# Predictions of a model fitted to DFT (not calculations)

[ML-r2SCAN meta-GGA] CdS(0001̄) covered by Ru₂B₃: specific interface energy γi = 1.15 J/m²